Machine-learning estimates, not calculations

1. lead sesquioxide (100) [P2₁/c]/yttrium scandate (100) [Pnma] interface: ML-r2SCAN+rVV10 W_sep 1.02 J/m²
2. Ta₂Ni(211) [I4/mcm]/ZrRu(110) [Pm3̄m] interface: ML-r2SCAN+rVV10 W_sep 4.55 J/m²
3. TaRu(101) [P4/mmm]/strontium molybdate (101) [I4₁/a] interface: ML-r2SCAN+rVV10 (remark: this method failed a lab check: work of separation) W_sep 1.07 J/m²
4. gold(111) [Fm3̄m]/Ti₃InN(111) [Pm3̄m] interface: ML-r2SCAN+rVV10 W_sep 3.6 J/m²
5. zirconium ditelluride (0001) [P3̄m1]/MgCu₂(110) [Fd3̄m] interface: ML-r2SCAN+rVV10 W_sep 1.31 J/m²
6. tungsten diselenide (0001) [P6₃/mmc]/aluminum arsenide (110) [F4̄3m] interface: ML-r2SCAN+rVV10 W_sep 0.25 J/m²
7. lithium telluride (111) [Fm3̄m]/boron phosphide (110) [F4̄3m] interface: ML-r2SCAN+rVV10 W_sep 0.41 J/m²
8. AgScO₂(112̄0) [R3̄m]/gallium(III) sulfide (010) [Cc] interface: ML-r2SCAN+rVV10 W_sep 1.03 J/m²